Compound & Symmetry & Theory & Birefringence at 589 nm \\
\hline
hexagonal Sr$_{3}$SbAs$_{2}$ & P$\bar{6}$2m & ML-r2SCAN+rVV10 shifted to the HSE06 gap & 1.19 \\